A fitted model's guesses for possibly hypothetical materials (not first-principles results).

When a-TaZrSiGeO$_{x}$ (Ta:Zr:Si:Ge = 42:28:21:9) is calculated with ML-r2SCAN+rVV10 (remark: a learned potential made the glass), the Young's modulus is 88 GPa.
We ran ML-r2SCAN on Ni$_{3}$Be$_{4}$Ti$_{10}$B$_{18}$ [Amm2, No. 38] and found that its plasma frequency is 2.73 eV.
We ran an ML model of a dielectric-dependent hybrid + SOC on SrGeO$_{3}$/Na$_{0.5}$Ag$_{0.5}$TaO$_{3}$, strained to SrTiO$_{3}$ (001) (remark: this method failed a lab check) and found that its electron barrier from the first layer into the second is 1.61 eV.
We ran ML-r2SCAN+rVV10 on Tm$_{2}$GeTe$_{4}$ [P4$_{1}$22, No. 91] (remark: without LO-TO splitting) and found that its highest zone-center phonon frequency is 169 cm⁻¹.
When AlSr$_{3}$Se$_{2}$ [P6$_{3}$/mmc, No. 194] is calculated with ML-HSE06, the predicted band gap is 0.00 eV.
We ran ML-HSE06 + SOC on AlAs/GaP$_{0.625}$Sb$_{0.375}$, strained to In$_{0.125}$Ga$_{0.875}$As (110) (remark: this method failed a lab check) and found that its hole barrier from the first layer into the second is -0.82 eV.
When LaMg$_{2}$SbN$_{4}$ [Pmn2$_{1}$, No. 31] is calculated with ML-r2SCAN, the mean lattice thermal conductivity with one isotope of each element at 300 K by the Boltzmann equation in r2SCAN is 13.7 W/(m K).
When ordered Ba$_{4.5}$Ca$_{1.5}$La$_{2}$Sc$_{4}$O$_{15}$ [P1, No. 1] is calculated with ML-r2SCAN+U (remark: without LO-TO splitting), the highest zone-center phonon frequency is 702 cm⁻¹.
When the AlCd$_{2}$LiO$_{4}$ (101) surface [I$\bar{4}$2m, No. 121] is calculated with ML-r2SCAN, the ionization potential is 5.90 eV.
When a-GaSiAs (atomic ratio Ga:Si:As = 10:80:10) is calculated with ML-r2SCAN+D3 (remark: a learned potential made the glass), the formation energy is -0.44 eV/atom.
We ran ML-r2SCAN+rVV10 on the La$_{6}$CAs$_{2}$ (001) surface [I$\bar{4}$, No. 82] and found that its work function is 2.76 eV.
When a pair of Nb_Sc and Sc_Nb antisite defects in Zn$_{2}$Nb$_{3}$ScC$_{2}$ [P3m1, No. 156] (charge: 0) is calculated with ML-r2SCAN, the energy to exchange two nearby atoms is 0.09 eV.